Values estimated by a neural network for materials that may not exist:

formula & space group & system & method & remark & acceptor level (0/−) above Ev [eV] \\
\hline
Sr3CO5 & P4/ncc, no. 130 & P_O & ML-HSE & further charges may be stable & 2.5 \\
Cu6NbVTe8 & P-42m & interstitial H & ML-r2SCAN+rVV10 with HSE06 band edges & further charges may be stable & 0.8 \\